Wherever a method is named below, the value is a machine-learned estimate of what it would give, not a calculation or measurement. Some random noise has been added.

The ML-estimated HSE06 data give the pairwise binding energy for the nearest-neighbour pair of B occupying one Ge site and Co occupying one Ge site in SiGe, ordered as zinc blende (the real alloy is random) (remark: all defects neutral) as about -0.05 eV.
At the ML-estimated HSE06 level, the cluster binding energy (isolated neutral vacancy and dopants minus the neutral cluster) for a dopant-vacancy complex of composition InAlV in germanium is 1.66 eV.
In ML-estimated HSE06, the defect binding energy (pair and separate parts all uncharged, positive means bound) associated with the 1NN complex of the Al interstitial with a single Se atom replacing Si in SiGe, ordered as zinc blende (the real alloy is random) is about 1.7 eV.
The defect binding energy (pair and separate parts all uncharged, positive means bound) obtained with ML-estimated HSE06 for a pair of adjacent defects in silicon comprising a substitutional Hf atom and one Li atom in place of a host Si atom is 2.5 eV.
Q: What is the ML-estimated HSE06 total binding energy (neutral cluster relative to all its separate neutral parts, positive if bound) for a vacancy decorated with two P and two As on adjacent substitutional sites in Si (Fd-3m)? A: 7.05 eV.
With the ML-estimated HSE06 functional, the total binding energy (energy released on assembling the neutral cluster from isolated neutral defects) for a single SeBeV defect in germanium works out to about 3.3 eV.
According to ML-estimated HSE06, the binding energy (separated minus paired, all defects neutral) for a pair of adjacent defects in SiGe, ordered as zinc blende (the real alloy is random) comprising P substituting for Si and Zr substituting for Ge equals about 1.47 eV.
For C at an interstitial site immediately neighbouring an extra Pt atom between lattice sites in germanium (remark: all defects neutral), we find the ML-estimated HSE06 defect-pair binding energy to be about 1.09 eV.
Checked the ML-estimated HSE06 neutral-pair binding energy for Cl occupying one Si site and interstitial Zn on neighbouring sites in Si (Fd-3m) and got 2.5 eV.
With exchange and correlation described by ML-estimated HSE06, the binding energy (cost of moving the two defects far apart, all species neutral) for the H_i defect with a single Zn interstitial as its nearest neighbour in silicon is 1.2 eV.
